Estimated by a model fitted to DFT

Cu3Al(001) (Pmmn)/Pd3Sn(111) (Pm-3m) stack by estimated r2SCAN+rVV10 -> ideal work of separation (W_sep) 2.94 J/m^2
Pd3S(111) (Cmcm)/CsBr(110) (Pm-3m) stack by estimated r2SCAN+rVV10 (remark: this method failed a lab check: work of separation) -> ideal work of separation (W_sep) 0.67 J/m^2
VH2(111) (Fm-3m)/GeO2(10-10) (P3121) stack by estimated r2SCAN+rVV10 (remark: this method failed a lab check: work of separation) -> ideal work of separation (W_sep) 2.62 J/m^2
Au(111) (Fm-3m)/Ca2PI(0001) (R-3m) stack by estimated r2SCAN+rVV10 (remark: this method failed a lab check: work of separation) -> ideal work of separation (W_sep) 0.34 J/m^2